Properties predicted by machine learning for possibly hypothetical materials (not first-principles results):

Compound & Symmetry & System & Theory & Surface energy [J m-2] \\
\hline
Co$_6$Ni$_2$BC$_3$ (001) & Pm & - & ML-PBEsol & 2.35 \\
Zn$_{16}$Hf$_7$MoO$_{32}$ (11-2) & C2/m & - & ML-r2SCAN & 1.05 \\
YAl3O6 & Ibam & (010) surface & ML-r2SCAN & 1.50 \\
CaAg2S2 & P-3m1 & (10-11) surface & ML-r2SCAN & 0.42 \\
Sr$_4$SnTe$_5$ (107) & I4/mmm & - & ML-r2SCAN & 0.35 \\
Cs$_6$Ba$_5$GaBr$_{18}$ (-212) & P-1 & - & ML-r2SCAN+rVV10 & 0.23 \\
Mg$_3$Ga (10-11) & P-3c1 & - & ML-r2SCAN & 0.71 \\
Fe$_5$Pd$_4$ (10-13) & P6$_3$mc & - & ML-r2SCAN & 1.82 \\
LiScO$_2$ (121) & P2$_1$/c & - & ML-r2SCAN & 1.06 \\
BaAgZn$_2$ (11-20) & R3m & - & ML-PBEsol & 0.75 \\
Fe$_{20}$Ni$_2$Hg$_3$Mo$_3$O$_2$ (110) & P-43m & - & ML-r2SCAN & 1.83 \\
ScHfO3F & P21/c & (011) surface & ML-r2SCAN+rVV10 & 1.34 \\
CaMn$_2$P$_2$ (001) & I4/mmm & - & ML-r2SCAN & 0.84 \\
Co$_8$Zn$_4$Ta$_3$SbO$_{20}$F$_4$ (10-1) & P1 & - & ML-r2SCAN+rVV10 & 1.06 \\
AgCd2InS4 & Pmn21 & (100) surface & ML-r2SCAN & 0.42 \\
Be$_2$SiSI$_4$O (001) & P-1 & - & ML-r2SCAN & 0.03 \\
Cs2NdIO6 & Fm-3m & (111) surface & ML-r2SCAN+rVV10 & 1.14 \\
Sn35BrO36 & P3m1 & (01-12) surface & ML-r2SCAN & 0.39 \\
Hf$_3$NpN$_2$ (100) & Cmcm & - & ML-r2SCAN & 1.99 \\
MgGaCrO$_4$ (100) & P2$_1$ & - & ML-r2SCAN+U & 1.40 \\
YPt2Si2 & P-3m1 & (01-12) surface & ML-r2SCAN & 1.25 \\
TePt$_2$As$_3$ (110) & Cc & - & ML-r2SCAN+rVV10 & 0.89 \\
NaCsZnF$_4$ (001) & Pnma & - & ML-r2SCAN & 0.31 \\
PuRh$_3$Si (110) & Pm-3m & - & ML-r2SCAN+rVV10 & 2.15 \\